Machine-learning estimates, not calculations

Pt₂Ge(101̄0)/BAs(110) interface
functional: ML-predicted r²SCAN+rVV10
remark: this method failed a lab check: work of separation
interface separation energy: 2.25 J/m²

FePt(100)/Pt₂Te₃(0001) interface
functional: ML-predicted r²SCAN+rVV10
interface separation energy: 1.61 J/m²

Ni₃P(101)/LaCd(110) interface
functional: ML-predicted r²SCAN+rVV10
interface separation energy: 3.02 J/m²

K₂Te(111)/NiWO₄(120) interface
functional: ML-predicted r²SCAN+rVV10
interface separation energy: 0.81 J/m²

Pt₂Ge₃(001)/SrF₂(111) interface
functional: ML-predicted r²SCAN+rVV10
remark: this method failed a lab check: work of separation
interface separation energy: 0.43 J/m²

NiSi(111)/Ni(100) interface
functional: ML-predicted r²SCAN+rVV10
interface separation energy: 4.8 J/m²

Y₅Si₃(101̄0)/PbS(100) interface
functional: ML-predicted r²SCAN+rVV10
remark: this method failed a lab check: work of separation
interface separation energy: 2.4 J/m²

Sr₂Nb₅O₉(001)/TbAs(100) interface
functional: ML-predicted r²SCAN+rVV10
interface separation energy: 1.83 J/m²

TiAlN₂(110) [rock salt (100)]/ScRh₃(100) interface
functional: ML-predicted r²SCAN+rVV10
interface separation energy: 3.1 J/m²

HfIr₃(111)/NdBO₃(011) interface
functional: ML-predicted r²SCAN+rVV10
remark: this method failed a lab check: work of separation
interface separation energy: 1.52 J/m²

TiB₂(101̄1)/MgCl₂(0001) interface
functional: ML-predicted r²SCAN+rVV10
remark: this method failed a lab check: work of separation
interface separation energy: 0.36 J/m²

Hf₅Ge₃(101̄0)/Sn(110) interface
functional: ML-predicted r²SCAN+rVV10
interface separation energy: 2.72 J/m²